Q: What does ML-DFT-r2SCAN give for SiTaS2 (space group P63/mmc)?
A: The width of hyperbolic range is 0.292 eV.

Task: estimate the ML-DFT-r2SCAN result for orthorhombic Ca2Cu3Zn4 intermetallic (space group Fmmm).
Answer: width of hyperbolic range 0.000 eV

Q: What does ML-DFT-r2SCAN give for Y2Pd2Ga (space group Immm)?
A: The width of hyperbolic range is 0.000 eV.

Task: estimate the ML-DFT-r2SCAN result for monoclinic Y4Rh2Zn3 intermetallic (space group C2/m).
Answer: width of hyperbolic range 0.000 eV